Estimates from a network trained on simulations for real and hypothetical materials (not calculations)

ML-r²SCAN+rVV10 gives Zr$_3$Nd$_2$O$_8$F$_2$ (P-1, No. 2) a shear modulus of 70 GPa.